Surrogate-model predictions

VIr₃(111) (Pm3̄m)/Bi₂MoO₆(120) (Pca2₁) junction by ML-r2SCAN+rVV10 (remark: this method failed a lab check: work of separation) → work of separation 1.77 J/m²
P42/mnm ZnF2(100) on P42/mmc PtS(101) by ML-r2SCAN+rVV10 → work of separation 0.62 J/m²
Y₂BiO₂(001) (I4/mmm)/TaB₂(101̄1) (P6/mmm) junction by ML-r2SCAN+rVV10 → work of separation 2.4 J/m²
P-3m1 TiTe2(0001) on Pm-3m YMg(110) by ML-r2SCAN+rVV10 → work of separation 1.62 J/m²
Pnma NaMgF3(101) on P2/c YTaO4(001) by ML-r2SCAN+rVV10 → work of separation 1.63 J/m²
Pm-3m YbHg(110) on I23 Bi12SiO20(110) by ML-r2SCAN+rVV10 (remark: this method failed a lab check: work of separation) → work of separation 2.26 J/m²
PbTe(110) (Fm3̄m)/Ag₂GeO₃(011) (P2₁2₁2₁) junction by ML-r2SCAN+rVV10 → work of separation 1.39 J/m²
SrSe(100) (Fm3̄m)/SnSb₂Te₄(0001) (R3̄m) junction by ML-r2SCAN+rVV10 → work of separation 0.33 J/m²
Y(0001)/rock salt-structured BaO(110) by ML-r2SCAN+rVV10 (remark: this method failed a lab check: a work of adhesion's change between two substrates) → work of separation 1.5 J/m²
P4/nmm SnO(001) on P41212 MgAs4(101) by ML-r2SCAN+rVV10 → work of separation 0.35 J/m²
PbF₄(001) (I4/mmm)/BeS(100) (F4̄3m) junction by ML-r2SCAN+rVV10 → work of separation 1.63 J/m²
Re(0001)/rock salt-structured HfN(001) by ML-r2SCAN+rVV10 (remark: this method has passed no lab check, and failed one on pairs that react) → work of separation 3.49 J/m²
PdCu₃(110) (Pm3̄m)/ZnSnF₆(011̄2) (R3̄) junction by ML-r2SCAN+rVV10 (remark: this method failed a lab check: work of separation) → work of separation 0.65 J/m²
Fm-3m TbAs(100) on Pm-3m Fe4N(100) by ML-r2SCAN+rVV10 → work of separation 2.66 J/m²
P213 FeSi(110) on F-43m YNiSb(110) by ML-r2SCAN+rVV10 → work of separation 3.05 J/m²
LaRh(010) (Cmcm)/HfN(100) (Fm3̄m) junction by ML-r2SCAN+rVV10 → work of separation 1.48 J/m²
TaAs(103) (I4₁md)/MgAu(110) (Pm3̄m) junction by ML-r2SCAN+rVV10 → work of separation 1.45 J/m²
LaRh₂(111) (Fd3̄m)/HfIr₃(100) (Pm3̄m) junction by ML-r2SCAN+rVV10 → work of separation 3.92 J/m²
YbHg(111) (Pm3̄m)/Ti(101̄1) (P6₃/mmc) junction by ML-r2SCAN+rVV10 → work of separation 2.53 J/m²
Pd₇Se₄(110) (P2₁2₁2)/IrSi(101) (Pnma) junction by ML-r2SCAN+rVV10 → work of separation 2.56 J/m²
SrHBr(001) (P4/nmm)/Li₂CeN₂(0001) (P3̄m1) junction by ML-r2SCAN+rVV10 → work of separation 0.25 J/m²
TiGa₃(101) (I4/mmm)/La(111) (Fm3̄m) junction by ML-r2SCAN+rVV10 → work of separation 2.78 J/m²
AlB₂(101̄2) (P6/mmm)/Co(101̄1) (P6₃/mmc) junction by ML-r2SCAN+rVV10 → work of separation 3.61 J/m²
Re(101̄0) (P6₃/mmc)/Hf₂Si(001) (I4/mcm) junction by ML-r2SCAN+rVV10 → work of separation 5.11 J/m²
MoP₂(010) (Cmc2₁)/SrAg₅(101̄0) (P6/mmm) junction by ML-r2SCAN+rVV10 → work of separation 1.69 J/m²
Pd(110) (Fm3̄m)/Na₂S(111) (Fm3̄m) junction by ML-r2SCAN+rVV10 (remark: this method failed a lab check: work of separation) → work of separation 1.32 J/m²
Rh(110) (Fm3̄m)/YPt₃(110) (Pm3̄m) junction by ML-r2SCAN+rVV10 → work of separation 4.17 J/m²
Mo(100) (Im3̄m)/Pd₁₃Te₃(100) (Fd3̄m) junction by ML-r2SCAN+rVV10 → work of separation 4.99 J/m²
I4/mmm VNi3(101) on F-43m VFeSb(100) by ML-r2SCAN+rVV10 (remark: this method failed a lab check: work of separation) → work of separation 4.11 J/m²
Ti₃Se₄(101̄0) (P6₃/m)/ZrO₂(101) (P4₂/nmc) junction by ML-r2SCAN+rVV10 (remark: this method failed a lab check: work of separation) → work of separation 1.32 J/m²
Ta₂N(112̄1̄) (P3̄1m)/InNbO₄(010) (P2/c) junction by ML-r2SCAN+rVV10 (remark: this method failed a lab check: work of separation) → work of separation 2.34 J/m²
R-3m CdCN2(01-12) on P4/nmm PbClF(001) by ML-r2SCAN+rVV10 → work of separation 0.34 J/m²